Mn2TeO6 (P42/mnm) | ML-r2SCAN+U and HSE06 | ε_inf: 5.03
ErAuO₂ (erbium gold oxide) (R3̄m, rhombohedral) | ML-r2SCAN meta-GGA | shear modulus μ: 32.1 GPa
a-(ZnO)₀.₇₂₉(GeO₂)₀.₂₂₉(In₂O₃)₀.₀₄₂ | ML-r2SCAN+rVV10 (remark: a learned potential made the glass) | volumetric mass density: 5.39 g/cm3
Ga₈Se₈Te₃ (Fddd, orthorhombic) | ML-r2SCAN+rVV10 | mean linear CTE at 300 K: 9.7 ppm/°C
monolayer InSe on Fe(110) | ML-r2SCAN+rVV10 | work of separation without relaxation: 2.31 J m-2
C₁₃H₁₅ClO₇ (P1, triclinic), sulfur replacing chlorine (S_Cl) | ML-r2SCAN with HSE06 band edges (remark: further charges may be stable) | (+/0) level relative to the valence band maximum: 0.79 eV
CsKRb₂O₂ (cesium potassium rubidium oxide) (P1̄, triclinic), (112) facet, from the bulk band edges | ML-r2SCAN meta-GGA | IP: 1.77 eV
Ra₆CaPuSe₁₄ (radium calcium plutonium selenide) (P3̄, trigonal) | ML-r2SCAN+rVV10 | B0: 35.6 GPa
Al₉H₃Nd₂ (Cmcm, orthorhombic), neutral aluminum vacancy (V_Al), Al-rich conditions | ML-r2SCAN meta-GGA | formation energy: 0.36 eV
bilayer Cr3Se4 | ML-r2SCAN+rVV10 (remark: this method failed a lab check) | work of adhesion: 0.368 J m-2
AlAuIr₆Mg₂Sc (Cmm2, orthorhombic) | ML-r2SCAN meta-GGA | shear modulus μ: 101 GPa
CaB3 (P63/mmc), (20-21) surface | ML-r2SCAN meta-GGA | surface energy γ: 1.48 J m-2
Fm-3m BaTe(100) on P63/mmc MoSe2(0001) | ML-r2SCAN+rVV10 with HSE06 band edges | valence-band offset (BaTe minus MoSe₂): 0.56 eV
monoclinic Al₂O₃(100) covered by CdCl₂(0001), fit 2 | ML-r2SCAN+rVV10 (remark: this method failed a lab check) | interfacial work of separation: 0.24 J m-2
K2MgThTe4 (P2/m) | ML-r2SCAN+rVV10 | shear modulus μ: 16.6 GPa
In0.625Ga0.375As/AlAs on GaAs(001) | ML-HSE06 with spin–orbit coupling (remark: this method failed a lab check) | valence-band offset (In₀.₆₂₅Ga₀.₃₇₅As minus AlAs): 0.79 eV
CsInThCl₆ (cesium indium thorium chloride) (Pnma, orthorhombic) | ML-r2SCAN+rVV10 | effective mass of electrons: 17.2 m_e
Be₂Cl₁₂Er₂KRb (P1̄, triclinic) | ML-r2SCAN+rVV10 (remark: 4f levels left out) | predicted electronic band gap: 5.55 eV
bilayer PbO2 | ML-r2SCAN+rVV10 (remark: this method failed a lab check) | work of adhesion: 0.413 J m-2
amorphous Si55Cu25Hf16B4 oxynitride with 45% N | ML-r2SCAN+rVV10 (remark: a learned potential made the glass) | elastic modulus (E): 126 GPa
lanthanum vanadate (LaVO₄) (I4₁/amd, tetragonal), potassium replacing lanthanum (K_La) | an ML model of the study of a defect (r2SCAN, against HSE06's band edges, with one trapped carrier's self-interaction removed) (remark: further charges may be stable) | defect formation energy at mid-gap under the most favorable growth conditions: 2.34 eV
Nb₃Pb–a-Al₂O₃ interface | ML-r2SCAN meta-GGA (remark: a learned potential made the glass) | ideal work of separation with unrelaxed surfaces: 0.74 J m-2
CaCu₃O₉Rb₉Ti (P1, triclinic), lanthanum replacing calcium (La_Ca) | ML-r2SCAN with HSE06 band edges (remark: further charges may be stable) | (+/0) level relative to the valence band maximum: 2.61 eV
Ag₃Li₂O₂₂Ti₆V₃(001) slab (P4mm, tetragonal) | ML-r2SCAN meta-GGA | IP: 5.79 eV